Neural-network predictions for materials that may not exist (not simulated directly)

A neutral Se-site vacancy in GdYAg2Se4 (gadolinium yttrium silver selenide) (space group Cmm2, orthorhombic) (Se-rich) was studied in ML-DFT (r2SCAN), where its defect formation energy equals 2.8 eV.

the interface of BaHf0.25Ge0.75O3 with SrZrO3, coherently strained to (001)-oriented BaHf0.25Ge0.75O3 was studied in an ML model of a dielectric-dependent hybrid+SOC (remark: this method failed a lab check), where its hole barrier from the first layer into the second equals 0.4 eV.

monolayer α-In2Se3 (tetrahedral In down) on Pd(111) was studied in ML-r²SCAN+rVV10, where its unrelaxed work of separation equals 1.2 J/m².

Ibam Ba2ZnAs2(110) on R-3m BaTiF6(11-20) was studied in ML-r²SCAN+rVV10 with HSE06 band edges, where its valence offset (film less substrate) equals 6.0 eV.

The (11-2) facet of As1 Fr1 O8 V2 (space group C2/m, monoclinic) (from the bulk band edges) was studied in ML-hybrid DFT (HSE06), where its ionization energy equals 8.9 eV.

Within ML-DFT (r2SCAN), the amorphous ZrO2–crystalline IrMo interface, with 2 O/nm² at the interface (remark: a learned potential made the glass; this method failed a lab check) is found to have an effective work function of 4.5 eV.

The Cr_Se + Se_Cr antisite pair in Cr2Se (chromium selenide) (space group C2/m, monoclinic) (charge: 0) was studied in ML-DFT (r2SCAN), where its energy to exchange two nearby atoms equals 3.6 eV.

Er5Si3 on ZnO(10-10) was studied in ML-r²SCAN with HSE06 band edges (remark: this method failed a lab check; 4f levels left out), where its electron barrier equals -0.3 eV.

Within ML-r²SCAN with HSE06 band edges, a Tm atom occupying a Ca lattice site in calcium pyroantimonate (Ca2Sb2O7) (space group Imma, orthorhombic) (remark: further charges may be stable; 4f levels left out) is found to have a transition level above valence band (+1/0) of 3.7 eV.

two-layer CaHBr was studied in ML-r²SCAN+rVV10 (remark: this method failed a lab check), where its work of separation equals 0.28 J/m².

Within ML-r²SCAN with hybrid band edges, the amorphous Lu2O3–monolayer WS2 interface (remark: a learned potential made the glass; this method failed a lab check) is found to have an electron barrier of 2.8 eV.

a D0a Cu3Al (100)/rhombohedral AlF3 (0001) stack was studied in ML-r²SCAN+rVV10 (remark: this method failed a lab check), where its work of separation equals 0.8 J/m².